# Output of a DFT surrogate for known or invented materials

With ML-r2SCAN, we obtain for a NiRe/amorphous HfSiO4 gate stack (remark: a learned potential made the glass) an unrelaxed W_sep of 1.14 J/m2.

With ML-r2SCAN, we obtain for a crystalline Hf3AlN4/amorphous Al2O3 gate stack (remark: a learned potential made the glass) an unrelaxed W_sep of 1.60 J/m2.

With ML-r2SCAN, we obtain for an Au3Al/amorphous ZrO2 gate stack (remark: a learned potential made the glass) an unrelaxed W_sep of 1.52 J/m2.

Calculations on a Hf3Sn/amorphous HfO2 gate stack, with 2 interfacial O atoms per nm² with ML-r2SCAN (remark: a learned potential made the glass) yield an unrelaxed W_sep of 3.40 J/m2.

Calculations on a crystalline Ta3NbC4/amorphous HfO2 gate stack with ML-r2SCAN (remark: a learned potential made the glass) yield an unrelaxed W_sep of 1.88 J/m2.

With ML-r2SCAN, we obtain for a Tl3Ir/amorphous HfO2 gate stack (remark: a learned potential made the glass) an unrelaxed W_sep of 0.35 J/m2.

Calculations on a ZrAl/amorphous HfSiO4 gate stack with ML-r2SCAN (remark: a learned potential made the glass) yield an unrelaxed W_sep of 1.84 J/m2.

With ML-r2SCAN, we obtain for a crystalline MoWC2/amorphous Al2O3 gate stack (remark: a learned potential made the glass) an unrelaxed W_sep of 0.96 J/m2.